Rough figures, taken from calculations and perturbed at random.

For a vacancy of C next to interstitial H in 4H-SiC (P63mc), the approximate HSE06 complex binding energy for EF at midgap (positive = bound) is 1.7 eV.
Checked the approximate HSE06 complex binding energy for (Cl_Se-H_i)⁰ formed from Cl_Se⁺ + H_i⁻ (positive = bound) for the Cl_Se-H_i complex in ZnSe (zinc selenide) and got 1.0 eV.
Density functional theory with approximate PBE0 puts the complex binding energy for (Al_Hf-Ta_Hf)²⁻ formed from Al_Hf⁻ + Ta_Hf⁻ (positive = bound) for the Al_Hf-Ta_Hf complex in monoclinic hafnium oxide at about -0.05 eV.
According to approximate r2SCAN, the complex binding energy for (B_C-S_C)⁺ formed from B_C⁻ + S_C²⁺ (positive = bound) for the B_C-S_C complex in 4H-silicon carbide equals 1.21 eV.
With exchange and correlation described by approximate HSE06, the complex binding energy for EF at the VBM (positive = bound) for the Cl_O-V_O complex in α-alumina (R-3c) is about -0.33 eV.
For the N_O-Nb_Hf complex in monoclinic hafnium oxide (remark: the host may rearrange around N_O–Nb_Hf(+4); the host may rearrange around N_O(+3)), the approximate r2SCAN complex binding energy for (N_O-Nb_Hf)⁴⁺ formed from N_O³⁺ + Nb_Hf⁺ (positive = bound) is -0.3 eV.
The approximate r2SCAN data give the complex binding energy for (Ta_Hf-O_i)⁴⁻ formed from Ta_Hf²⁻ + O_i²⁻ (positive = bound) for the Ta_Hf-O_i complex in HfZrO4 (HZO) (Pc, chemically ordered alloy) (remark: the host may rearrange around Ta_Hf–O_i(-4); some electrons of Ta_Hf–O_i(-4) may be the host's own) as 0.3 eV.
Turning to the Sc_Hf-Ti_Hf complex in HfZrO4 (HZO) (Pc, chemically ordered alloy), the approximate PBE0 complex binding energy for (Sc_Hf-Ti_Hf)³⁻ formed from Sc_Hf⁻ + Ti_Hf²⁻ (positive = bound) amounts to about -0.5 eV.
As for Cl on O's site next to Li on Ga's site in β-Ga2O3 (C2/m) (remark: the host may rearrange around Cl_O–Li_Ga(+2)), the complex binding energy for (Cl_O-Li_Ga)²⁺ formed from Cl_O⁺ + Li_Ga⁺ (positive = bound) with approximate PBE0 comes out at about 0.27 eV.
With exchange and correlation described by approximate r2SCAN, the complex binding energy for (Al_La-O_i)⁰ formed from Al_La⁰ + O_i⁰ (positive = bound) for the Al_La-O_i complex in hexagonal lanthanum oxide (P-3m1) is about 0.17 eV.
Note that the approximate HSE06 complex binding energy for (Mg_Ga-Si_As)⁰ formed from Mg_Ga⁻ + Si_As⁻ + 2 h⁺ (positive = bound) for the Mg_Ga-Si_As complex in GaAs (gallium arsenide) is -0.24 eV.
